| Formula | Symmetry | Case | Theory | Remark | Result |
|---|---|---|---|---|---|
| a-Al2O3-SiO2-Ta2O5 (45.2 mol% Al2O3 and 3 mol% Ta2O5, balance SiO2) | - | - | ML-r2SCAN+rVV10 | a learned potential made the glass | density 3.04 g/cm³ |
| AuAlSi2 | Pm | Si/Au site exchange, charge: 0 | ML-r²SCAN | - | energy to exchange two nearby atoms 0.92 eV |
| MgBe2ZnSi4P8 | Cm | - | ML-r²SCAN | without LO-TO splitting | highest zone-center phonon 554 cm⁻¹ |
| AgInS2 (silver indium sulfide) | I-42d | (102) surface, from the bulk band edges | ML-r²SCAN | - | ionization energy 5.92 eV |
| Ir(111) on SrO-ended SrTiO3(001) (cubic perovskite structure) | - | - | ML-r2SCAN+rVV10 | this method failed a lab check | work of separation 0.90 J/m² |
| W5Si3/Si(111) interface, with B segregation | - | - | ML-r2SCAN with HSE06 band edges | this method failed a lab check | electron barrier 0.62 eV |
| SrZnVF6 | P312 | - | ML-r2SCAN+U | - | electron effective mass 0.56 electron masses |
| a-GaO on top of single-layer MoS2 | - | - | ML-r2SCAN with hybrid band edges, after melting in r2SCAN | this method failed a lab check | electron barrier 0.60 eV |